Estimated by a model fitted to DFT

At the estimated r²SCAN level, Cu<sub>i</sub> diffusion in 4H-silicon carbide (q = -1) shows a migration barrier of 1.5 eV.